ML estimates for possibly hypothetical materials (not first-principles results).

LaMg4Ru in Pmma by ML-DFT (r2SCAN) => reflectance (λ = 633 nm) 58 %
SrGa2SiGe2Pd2 in #139 by ML-DFT (r2SCAN) => theoretical density 6.7 g/cc
Hf2ScGaO7 in #220 by ML-DFT (r2SCAN) => normal-incidence reflectivity from ε∞ 0.13
YGaTiO5 in P21/c by ML-r2SCAN+rVV10 => theoretical density 5.0 g/cc